Estimated by a model fitted to DFT

At the ML-predicted r2SCAN+rVV10 level, Mo3Te4 (01-12)/V3B2 (201) shows a work per unit area to separate the interface into two free surfaces of 1.6 J/m^2.

At the ML-predicted r2SCAN+rVV10 level, Sb (0001) in contact with MgB-terminated MgB2 (10−14) (remark: this method has passed no lab check, and failed one on pairs that react) shows a reversible work per unit area to separate the interface into two free surfaces of 0.9 J/m^2.

At the ML-predicted r2SCAN+rVV10 level, ZrMo2 (100)/PtSn (10-10) shows a work per unit area to separate the interface into two free surfaces of 3.5 J/m^2.

At the ML-predicted r2SCAN+rVV10 level, La (001) in contact with TiSi (001) (remark: this method has passed no lab check, and failed one on pairs that react) shows a reversible work per unit area to separate the interface into two free surfaces of 2.3 J/m^2.

At the ML-predicted r2SCAN+rVV10 level, I41/amd YSi2(103) on Fm-3m Pt(100) shows a work per unit area to separate the interface into two free surfaces of 5 J/m^2.

At the ML-predicted r2SCAN+rVV10 level, ThTe (111)/Zr2Ni (110) shows a work per unit area to separate the interface into two free surfaces of 3.2 J/m^2.

According to ML-predicted r2SCAN+rVV10, HfN (100)/Ru2Si (001) has a work per unit area to separate the interface into two free surfaces of 3.4 J/m^2.

According to ML-predicted r2SCAN+rVV10, Co (0001) in contact with Ta-terminated TaB2 (0001) (remark: this method has passed no lab check, and failed one on pairs that react) has a reversible work per unit area to separate the interface into two free surfaces of 5.3 J/m^2.

At the ML-predicted r2SCAN+rVV10 level, I4/mmm TiH2(101) on Fm-3m KF(100) (remark: this method failed a lab check: work of separation) shows a work per unit area to separate the interface into two free surfaces of 0.3 J/m^2.

According to ML-predicted r2SCAN+rVV10, ZnO (10-10)/Ca2SiO4 (100) has a work per unit area to separate the interface into two free surfaces of 1.7 J/m^2.

At the ML-predicted r2SCAN+rVV10 level, W (110) in contact with Al-terminated AlB2 (0001) (remark: this method has passed no lab check, and failed one on pairs that react) shows a reversible work per unit area to separate the interface into two free surfaces of 4.9 J/m^2.

According to ML-predicted r2SCAN+rVV10, tetragonal BaTiO3 (100)/OsP2 (101) has a work per unit area to separate the interface into two free surfaces of 1.8 J/m^2.